Approximate values from a learned model for known or invented materials (not first-principles results):

formula & space group & theory & resistivity times mean free path along worst axis [×10⁻¹⁶ Ω m²] \\
\hline
CaMg4Ga2 & P42/mnm & ML-r2SCAN meta-GGA & 21.6 \\
Yb3Cu5Si4Ir & Immm & ML-r2SCAN meta-GGA & 24.0 \\